Y2MgSc2 (space group P4/mbm) by ML-r²SCAN => interband ε2 (1 eV) 31.5
Bi5V2O12 (space group C2, no. 5) by ML-r2SCAN+U and HSE06 => largest harvesting figure 9.18 GPa
TiRu3C (space group Pm, no. 6) by ML-r²SCAN => volume 12.4 Å³/atom
BaHfGe2O7 (space group C2) by ML-r²SCAN => hole density of states mass 4.5 m_e
AgAs3(SiO4)6 (space group R3), at 300 K by ML-r²SCAN => lattice thermal diffusivity 1.11 mm²/s
SrLaSmCuO5 (space group Cmmm, no. 65) by ML-r2SCAN+U (remark: 4f levels left out) => predicted least direct gap 1.87 eV
BaSnO3(110) [Pm-3m] with a CdSe(110) [F-43m] overlayer by ML-r2SCAN+rVV10 => shortest distance across 2.23 Å
LaY2ScSe6 (space group R3, no. 146) by ML-r2SCAN+rVV10 => predicted gap slope with log volume 0.75 eV